- Hg6H8N10O10 (P-1): ML-r2SCAN+rVV10 heat of formation -0.27 eV/atom
- Y2SbSi (R3m): ML-r2SCAN plasma energy ħω_p 2.92 eV